Estimates, from a fitted model

compound | ML-estimated energy gap [eV]
Na0.9YAg0.1Te4O10 (P42/nbc) 3.56
HfTeO 1.23
Ga₂Ge₂O₇ 4.93
Eu0.05Gd0.95O2 3.09
AgBi₀.₉₅Sb₀.₀₅S₂ 0.97
CaTi₀.₀₅Sn₀.₉₅B₂O₆ 4.80
Eu₃NbS₇ 1.39
Cu2.07Hg0.424Zn0.636Ge0.86Si0.1Se4 1.10
Ba3Nd2InSbO9 3.54
tetragonal Ca₂NiO₂Br₂ (I4/mmm, tetragonal) 3.03
hexagonal Ce₀.₉₂La₀.₀₈Cd₃P₃ (P6₃/mmc, hexagonal) 0.70
BaMo2SeO9 (P21) 3.11
Ag₆Sn₂Se₇ 0.86
Cu₀.₀₅Zr₀.₇Na₀.₃Te₃ 0.42
Ga0.97Dy0.03P2I9 2.12
Ag₂Hg₀.₉Zn₀.₁GeSeS₃ 1.65
Ca₃.₅Sr₁.₅Sn₂As₆ 0.63
TiS₂.₄Te₀.₆ 0.78
Cu₁.₉₇Zn₀.₉₈Ge₀.₀₉Si₀.₈₉₂₈Sn₀.₀₃₇₂Se₄ 1.93
HgZn₀.₀₈Cd₀.₉₂Te₂ 0.44
Be₀.₀₈Hg₀.₉₂S 1.25
GeS₀.₃₃Se₀.₆₇ 1.31
Tl3Sb0.2Bi1.8Cl9 2.88
Y₀.₃Nd₁.₇S₃ 2.32